## KNaMg3O4 (space group P-1)
ML-r²SCAN results
remark: without LO-TO splitting
highest-frequency Γ mode without LO–TO splitting: 681 1/cm

## BaSrZnMoO6 (space group Cmcm)
ML-r²SCAN results
remark: without LO-TO splitting
highest-frequency Γ mode without LO–TO splitting: 831 1/cm

## Ca₂Li₃AsO₆ (space group C2/m)
ML-r²SCAN results
remark: without LO-TO splitting
highest-frequency Γ mode without LO–TO splitting: 669 1/cm

## LiHgBS₃ (space group Cc)
ML-HSEsol results
remark: without LO-TO splitting
highest-frequency Γ mode without LO–TO splitting: 842 1/cm